At the ML-HSE06 hybrid DFT level, a (011̄2)-oriented surface of Ba₃Lu₄O₉ (barium lutetium oxide) [R32] (from the bulk band edges) shows an ionization potential of 4.8 eV.
At the ML-r2SCAN+rVV10 level, a (112)-oriented surface of Al₃IrS₆ (aluminum iridium sulfide) [P4₂/mcm] (from the bulk band edges) shows an ionization potential of 6.0 eV.
At the ML-HSE06 hybrid DFT level, a (110)-oriented surface of Ca₂C (calcium carbide) [Fm3̄m] (from the bulk band edges) shows an ionization potential of 3.1 eV.
At the ML-HSE06 hybrid DFT level, a (100)-oriented surface of TbScH₄Cl₂ [P1̄] (from the bulk band edges) (remark: 4f levels left out) shows an ionization potential of 5.9 eV.